# Estimates from a network trained on simulations (not simulated directly)

Q: What does ML-r2SCAN+rVV10 give for amorphous Ni90La10 oxynitride with 45% N (remark: a learned potential made the glass)?
A: The formation energy is -0.73 eV/atom.

Task: estimate the ML-r2SCAN+rVV10 result for amorphous Sr-Ba-O-N (cation ratio Sr:Ba = 69:31, N/(N+O) = 0.49) (remark: a learned potential made the glass).
Answer: formation energy -1.65 eV/atom